Estimates, from a fitted model

# ML-estimated heat conductivity [W m⁻¹ K⁻¹]
Cd1 O8 P2 Zr1 3.0
ErNiHf 9
Ga1 I4 Rb1 0.50
ScFeSb 6.6
Cd0.65Ca0.35F2 2.7
Bi1 K1 4.2
Cd3 Cr1 Ga6 Se14 Tl1 1.1
Ho3 Na3 O12 Te2 2.2